GaSb/In0.125Ga0.875As0.625Sb0.375 on InP(110) / ML-HSE06+SOC (remark: this method failed a lab check) / electron barrier from the first layer into the second layer -0.4 eV